glassy Ge₄₅Mo₅₅ by ML-r2SCAN meta-GGA (remark: a learned potential made the glass; the modulus is about 15% above a fully relaxed glass's) => Young's modulus 138 GPa